Task: estimate the ML-r²SCAN+rVV10 result for P63/mmc Zr(10-11)/P4/nmm LaCuOSe(100) (remark: this method failed a lab check).
Answer: work of separation (WoS) 2.17 J m⁻²

Q: What does ML-r²SCAN+rVV10 give for R-3m RbSmS2(0001) on P63/mcm Sc5Si3(10-10) (remark: this method failed a lab check)?
A: The work of separation (WoS) is 0.38 J m⁻².

Task: estimate the ML-r²SCAN+rVV10 result for P63/mmc NiAs(10-10)/Fm-3m PaN(100) (remark: this method failed a lab check).
Answer: work of separation (WoS) 2.15 J m⁻²

Task: estimate the ML-r²SCAN+rVV10 result for Fm-3m Na2S(110)/Fm-3m CrN(100) (remark: this method failed a lab check).
Answer: work of separation (WoS) 0.70 J m⁻²

Task: estimate the ML-r²SCAN+rVV10 result for I-42d AgAlTe2(101) on P42/mnm TiO2(100) (remark: this method failed a lab check).
Answer: work of separation (WoS) 0.55 J m⁻²

Task: estimate the ML-r²SCAN+rVV10 result for I4/mcm Zr2Ni(110) on I-4 ZnGa2Se4(100) (remark: this method failed a lab check).
Answer: work of separation (WoS) 2.42 J m⁻²

Q: What does ML-r²SCAN+rVV10 give for Pmmn Cu3Al(001)/P63/mmc Nb2AlC(0001) (remark: this method failed a lab check)?
A: The work of separation (WoS) is 4.21 J m⁻².

Task: estimate the ML-r²SCAN+rVV10 result for P2/c InTaO4(010)/R-3c InF3(0001) (remark: this method failed a lab check).
Answer: work of separation (WoS) 1.19 J m⁻²